compound, symmetry, theory, work function φ [eV]
BaSr₃In₄(112) surface, "P4/mmm, No. 123", ML-r2SCAN meta-GGA, 2.90